Estimated by a model fitted to DFT

Calculations on a tetragonal V$_3$B$_2$ (201)/cubic cobalt aluminide (100) stack with ML-estimated r2SCAN+rVV10 yield a work of separation of 5.76 J/m². With ML-estimated r2SCAN+rVV10, we obtain for Fm-3m Co2FeSi(100) on F-43m SiC(100) (remark: this method failed a lab check: work of separation) a work of separation of 4.59 J/m².